{"compound": "monoclinic Cs3CaCd2Cl9", "space_group": "No. 4", "method": "ML-r2SCAN+rVV10", "mh* [m0]": 2.61}
{"compound": "monoclinic C17H16INO2", "space_group": "No. 4", "method": "ML-r2SCAN", "mh* [m0]": 9.1}
{"compound": "Mg3Be6Cd3Se11S", "space_group": "Cc", "method": "ML-HSE06 with spin-orbit coupling where it matters, averaged at 300 K, over all directions", "direction-averaged hole mass from HSE06 [m0]": 0.87}
{"compound": "cubic KSiTe", "space_group": "No. 202", "method": "ML-r2SCAN+rVV10", "mh* [m0]": 1.01}
{"compound": "monoclinic Tl2Fe4O7", "space_group": "No. 4", "method": "ML-r2SCAN", "mh* [m0]": 8.7}
{"compound": "monoclinic Ga2SnCl8", "space_group": "No. 12", "method": "ML-r2SCAN+rVV10", "mh* [m0]": 3.18}
{"compound": "monoclinic La24ThTi11O60", "space_group": "No. 6", "method": "ML-r2SCAN", "mh* [m0]": 6.6}
{"compound": "hexagonal CsSc3O5", "space_group": "No. 187", "method": "ML-r2SCAN", "mh* [m0]": 2.78}
{"compound": "rhombohedral Sr4Bi3F17", "space_group": "No. 148", "method": "ML-r2SCAN", "mh* [m0]": 7.7}
{"compound": "trigonal Zn15SnS16", "space_group": "No. 156", "method": "ML-r2SCAN", "mh* [m0]": 1.29}
{"compound": "trigonal Ra3ZrSn2O9", "space_group": "No. 164", "method": "ML-r2SCAN", "mh* [m0]": 2.36}
{"compound": "trigonal CsLaSnBr6", "space_group": "No. 149", "method": "ML-r2SCAN+rVV10", "mh* [m0]": 11.6}